Ga7IrSr2 [P4mm]; ML-r2SCAN; plasma energy: 4.82 eV
Zr5Ge3 on top of ZnO(0001); ML-r2SCAN; specific interfacial energy: -2.73 J m-2
WLu/SiO2; ML-r2SCAN (remark: a learned potential made the glass); unrelaxed work of separation: 2.79 J m-2
amorphous Sn46Mg32W22 oxide; ML-r2SCAN+rVV10 (remark: a learned potential made the glass); modulus of elasticity: 101 GPa